Machine-learning estimates for real and hypothetical materials (not first-principles results)

## Al4Mo2O9(10-12) surface in #165, from the bulk band edges
ML-r2SCAN+U results
VBM depth below vacuum: 6.24 eV

## SrMgSe2(100) surface in #227
ML-r2SCAN+rVV10 results
specific surface energy: 0.45 J m⁻²

## LaScO3/SrTi0.75Hf0.25O3 grown on Ba0.5Pb0.5TiO3(001)
an ML model of a dielectric-dependent hybrid+SOC results
remark: this method failed a lab check
E_c(SrHf0.25Ti0.75O3) - E_c(LaScO3): -2.55 eV

## AuAl2 on Si(110)
ML-r2SCAN with HSE06 band edges results
remark: this method failed a lab check
Schottky barrier height for electrons: 0.70 eV

## Ca4CrRhP2O12 in #2
ML-r2SCAN+U results
bulk modulus B_0: 138 GPa

## Rb2HgSe2 in Ibam
ML-HSE06 results
estimated electronic band gap: 2.32 eV

## largely disordered Al3Ir on a HfO2 substrate
ML-r2SCAN results
remark: a learned potential made the glass; this method failed a lab check
effective work function: 3.49 eV

## Zr5Si3 on c-BN(001)
ML-r2SCAN results
specific interface energy γ_i: 3.40 J m⁻²

## Sr3TiO5 in Pmmn
ML-HSE06 results
estimated electronic band gap: 4.43 eV

## Zr3Ru on an Al2O3 substrate
ML-r2SCAN results
remark: a learned potential made the glass; this method failed a lab check
effective work function: 3.66 eV

## YNbInAg4Mo4 in #2
ML-r2SCAN results
ω_p: 3.21 eV

## 6H-SiC(0001) with a Pd3P overlayer
ML-r2SCAN results
specific interface energy γ_i: 1.13 J m⁻²